formula & symmetry & theory & highest longitudinal-optic mode frequency at the Brillouin zone centre [1/cm] \\
\hline
GaS$_4$Sb & P2/m, #10 & ML-r2SCAN+rVV10 & 375 \\
scandium tantalate & P2/c, #13 & ML-r2SCAN meta-GGA & 844 \\
Sc2GeO5 & C2/c & ML-r2SCAN meta-GGA & 857 \\
SrYAgSe2S & Cmcm & ML-r2SCAN meta-GGA & 275 \\